Estimated by a model fitted to DFT

According to ML-predicted r2SCAN+rVV10, the PdHg(110)/As2S3(010) interface (remark: this method failed a lab check: work of separation) has a work of separation (WoS) of 0.64 J/m². According to ML-predicted r2SCAN+rVV10, the NbSe2(0001)/Ti3SiC2(10-12) interface has a work of separation (WoS) of 1.23 J/m².